Neural-network predictions

At the ML-r2SCAN + spin-orbit coupling level, LiCs5H6 [Pmn21] shows a linear spin-splitting coefficient for holes of 0.085 eV Å.

According to ML-r²SCAN, Au2AgF8 [I41/a] has a crystal binding energy relative to isolated atoms of 2.8 eV per atom.